Machine-learning estimates, not calculations

Formula	Functional	Remark	Result
orthorhombic ScSi(001) grown on cubic Ca(111)	ML-r2SCAN+rVV10	-	interface separation energy 1.6 J/m^2
cubic ZrB12(110) grown on α-Al(111)	ML-r2SCAN+rVV10	-	interface separation energy 2.6 J/m^2
Im-3m W(110) on P212121 KAs(001)	ML-r2SCAN+rVV10	this method failed a lab check: work of separation	interface separation energy 0.7 J/m^2
orthorhombic HfSi(210) grown on face-centered cubic Au(111)	ML-r2SCAN+rVV10	-	interface separation energy 2.5 J/m^2
Re(0001)/TiB(210) interface	ML-r2SCAN+rVV10	this method has passed no lab check, and failed one on pairs that react	work of interfacial separation per unit area 5.6 J/m^2